Learned estimates of DFT results for materials that may not exist (not simulated directly)

Formula  Symmetry  Method  Remark  Result
samarium niobium boride SmNbB4  Cmmm  ML-r2SCAN  -  interband ε2 (3 eV) 13.8
Ta-Zr-Pd compound TaZr2Pd3  P4/mmm  ML-r2SCAN  -  elastic constant (C66) 32.5 GPa
Hf0.57Zr0.43O2 glass  -  ML-r2SCAN with HSE06's shift  a learned potential made the glass; this method failed a lab check  refractive index at 633 nm 2.144
Ti-Co-Pd compound Ti6Co5Pd  Immm  ML-r2SCAN  -  volume 13.8 Å³ per atom
Ag2HgSnTe2F2  Fmm2  ML-r2SCAN+rVV10  -  reflectance (633 nm) 35.1 %
ZnB2SeO3  P1  ML-r2SCAN+rVV10 and r2SCAN  -  size of hydrostatic d 1.63 pC/N
lithium lead bismuth oxide Li7Pb15Bi5O  R3m  ML-r2SCAN+rVV10  -  Young's modulus 33.5 GPa
BaCaIn4Se8  P21/m  ML-r2SCAN+rVV10  -  Young's modulus 44.9 GPa
Mg8Zn14Ge2Te21S3  C2/m  ML-r2SCAN  -  hole density of states mass 2.34 m_e
Mg3MnSiP3Pd4  Pmn21  ML-r2SCAN  -  wavelength (dip in reflectance) 538 nm
cubic Si (100) grown on cubic SrO (100), fit 2  -  ML-r2SCAN+rVV10  -  interface dipole 3.42 eV
Sr2YMg2Cu2P4  P-3m1  ML-r2SCAN  -  elastic constant (C44) 45.8 GPa